# A fitted model's guesses for materials that may not exist (not simulated directly)

## CuTi4Mg2La4O5 in P63/mmc
ML-DFT-r2SCAN results
shear modulus: 55 GPa

## stack of two CdC4N2H4Cl2 monolayers
ML-r2SCAN+rVV10 results
remark: this method failed a lab check
work of separation: 0.32 J/m²

## CuCsSe4 in P212121
ML-r2SCAN+rVV10 results
formation energy: -0.5 eV/atom

## cubic HfB12(110)/orthorhombic Ta3N5(001) stack
ML-r2SCAN+rVV10 with HSE06 band edges results
remark: this method failed a lab check
electron barrier: 0.1 eV

## P63/mmc Ti3AlC2(0001) on P63/mmc SrIn2P2(0001)
ML-r2SCAN+rVV10 with HSE06 band edges results
remark: this method failed a lab check
electron barrier: 1.0 eV

## SrGe4O9 in C2/m
ML-DFT-r2SCAN results
shear modulus: 54 GPa

## NH4SmI4 in P2/c
ML-DFT-r2SCAN results
remark: without LO-TO splitting
highest zone-center phonon: 3233 cm-1

## scandium(III) sulfide (Sc2S3) in Fddd
ML-DFT-r2SCAN results
formation energy: -2.2 eV/atom

## Ga3Cu3Te4Se2 in C2, Fe atom occupying a Cu lattice site, in the growth that favours it most
ML-r2SCAN+rVV10 with HSE06 band edges results
remark: further charges may be stable
formation energy with Fermi level in mid gap: 0.6 eV

## Na(110) on Pt-ended PtCoO2(0001) (delafossite structure)
ML-r2SCAN+rVV10 results
remark: this method failed a lab check
work of separation: 2.7 J/m²

## LaCu2/AlGaN2(0001) stack
ML-r2SCAN with HSE06 band edges results
remark: this method failed a lab check
electron barrier: 1.1 eV

## RuFeCaO6 in P312, at 300 K
ML-r2SCAN+U results
isotopically pure lattice thermal conductivity: 7 W/(m K)

## PdCaAs2O7 in Imma, Y atom occupying a Ca lattice site, in the growth that favours it most
ML-r2SCAN with HSE06 band edges results
remark: further charges may be stable
formation energy with Fermi level in mid gap: 1.0 eV

## As3Mg2La3O14 in R-3m
ML-DFT-r2SCAN results
formation energy: -2.6 eV/atom

## Sr4GeTe2 in I-42d
ML-r2SCAN+rVV10 results
shear modulus: 21 GPa

## CdKRb2H5 in I4/mcm
ML-DFT-HSE06 results
estimated band gap: 4.0 eV